Mg2ZnMnO4 (No. 121) | ML-r2SCAN+U | log moment slope with log volume: 0.05